Formula, Space group, Theory, Bulk modulus K [GPa]
Sr6Al2GaNi12Pd3, P-421m, ML-r²SCAN, 76
TePdZnSn, "R3m, no. 160", ML-r²SCAN, 69
RbLiMnTe2, "I-4m2, no. 119", ML-r2SCAN+rVV10, 23.5
MnW8N10, R3m, ML-r²SCAN, 338
Ta5Sn3AuO16, "P-62m, no. 189", ML-r²SCAN, 120
Sr2BiRhO6, "C2/m, no. 12", ML-r²SCAN, 140
Nb2N, Pnnm, ML-r²SCAN, 269
SrPtSnSe4, "I4/mcm, no. 140", ML-r²SCAN, 34.3
KBa4Zn2Ti2B6O18ICl2, "P4_2nm, no. 102", ML-r²SCAN, 54
Re8NiAl7O16, "Fmm2, no. 42", ML-r²SCAN, 224
Al2Hf4N3, "P-3m1, no. 164", ML-GGA-PBEsol, 176
Al11In7Ni16PdRu, R3m, ML-r²SCAN, 151
Ba2RhSb8, P2/m, ML-r²SCAN, 44.9
InGaS, "P2_1/m, no. 11", ML-r²SCAN, 30.5
NbV2Cu6Si3, "P4/mmm, no. 123", ML-r²SCAN, 170
Zr3Ru3GeP2, "P-62m, no. 189", ML-r²SCAN, 215
Cs15K3Rb2Na10Ti10O35, "P1, no. 1", ML-r²SCAN, 36.0
dipotassium tetrachloroplatinate, "P4/mmm, no. 123", ML-r2SCAN+rVV10, 18.6
Mg2CaCdSe4, "P2_1, no. 4", ML-r2SCAN+rVV10, 45.7
Mg3Rh4In, "Cm, no. 8", ML-r²SCAN, 134
Lu2TiAl8V3, "I4/m, no. 87", ML-r²SCAN, 102
Ba2AuI3, P21/m, ML-r²SCAN, 21.4
AcTi5S10, "P-1, no. 2", ML-r²SCAN, 50.9
Ti6Ge2N9, "P31m, no. 157", ML-r²SCAN, 118